Surrogate-model predictions

Task: estimate the ML-hybrid DFT (HSE06) result for a pair made of a native oxygen interstitial and vanadium at an interstitial site in monoclinic HfO2.
Answer: binding energy of the complex (O_i²⁻ + vanadium_i⁰ → (O_i-vanadium_i)²⁻, positive = bound) 0.37 eV